* Ca1 Co1 Ge3 Nb2 in C2/m, no. 12: ML-r²SCAN estimated band gap 0.00 eV
* CaAsH in R3m: ML-r²SCAN m_h 0.37 m₀
* glassy (Al2O3)0.73(Sc2O3)0.27: ML-r2SCAN with HSE06's shift (remark: a learned potential made the glass; this method failed a lab check) estimated Tauc gap energy E_T 5.89 eV
* Ba3 O14 Sn1 V4 in P-1, no. 2: ML-HSE estimated band gap 3.42 eV
* Ca9TaMo2N9 in P4, (100) surface: ML-r²SCAN WF 2.63 eV
* Ge1 In2 P4 Zn1 in I-42m, no. 121, Ga substitutional on In (Ga_In): ML-r2SCAN with HSE06 band edges (remark: further charges may be stable) (0/−) charge transition level above the VBM 1.91 eV
* Cr1 O4 Se1 in Pnma, no. 62: ML-HSE optical permittivity ε_opt 3.53
* Al15 Nb1 Se16 in Cm, no. 8: ML-r2SCAN+D4 low-frequency dielectric constant 8.2
* Al1 B1 Cd3 O6 in P222_1, no. 17: ML-r²SCAN ΔE_f -2.01 eV per atom
* Al0.8125Ga0.1875P/Al0.1875Ga0.8125Sb on GaAs(001): ML-HSE06 + spin-orbit coupling (remark: this method failed a lab check) valence band offset ΔE_v (positive if lower in Al0.1875Ga0.8125Sb) -1.79 eV
* ScGe2(010) (Cmcm)/La2Pd2O5(100) (P4_2/m): ML-r2SCAN+rVV10 with HSE06 band edges (remark: this method failed a lab check) n-type Schottky barrier 0.64 eV
* glassy Ti0.91Lu0.09O0.782N0.782: ML-r²SCAN (remark: a learned potential made the glass) static relative permittivity ε_r 34.8